ordered CsS0.75Se0.25 in I-42m, V_Cs^0 center, Cs-rich regime / ML-r2SCAN+rVV10 / E_f: 3.09 eV
LiSr3RhO6 in C2/c, V_Sr^0 center, Sr-rich regime / ML-r²SCAN / E_f: 7.26 eV
Cr23N6 in Fm-3m, V_Cr^0 center, Cr-rich regime / ML-r²SCAN / E_f: 0.50 eV
BSr2CuO4F in I4/mcm, neutral O vacancy, O-rich / ML-r²SCAN / E_f: 4.01 eV